Crystal	Space group	System	Theory	Remark	Result
Fe0.77Co0.08P0.15 glass	-	-	ML-DFT (r2SCAN)	a learned potential made the glass	mass density (ρ) 7.35 g/cm^3
tetragonal Be2CuBSe4	I-42m, No. 121	B_Be defect	ML-hybrid DFT (HSE06)	further charges may be stable	transition level ε(1+/0) measured from the VBM 1.83 eV
ScPt4S8	F-43m	-	ML-r2SCAN+rVV10	-	plasma frequency ω_p 1.75 eV
interface of InAlAs (In fraction 0.4375) with GaSb, (001) orientation, at the in-plane lattice constant of GaSb	-	-	ML-HSE06 with spin–orbit coupling	this method failed a lab check	VBM of In0.4375Al0.5625As relative to GaSb -0.71 eV
monoclinic Sr5O6(1 0 -1) slab	C2/m, No. 12	-	ML-DFT (r2SCAN)	-	ionization potential (IP) 3.82 eV
F-43m BN(111)B on F-43m AlSb(111)B	-	-	ML-r2SCAN+rVV10	this method failed a lab check	ideal work of separation (W_sep) 2.33 J m-2
hexagonal BiAg2Mg3RbSe2S4(10-13) slab	P63/mmc, No. 194	-	ML-DFT (r2SCAN)	-	ionization potential (IP) 4.55 eV
a-ZrTaOx (Zr:Ta = 51:49)	-	-	ML-r2SCAN+rVV10	a learned potential made the glass	Young's modulus 115 GPa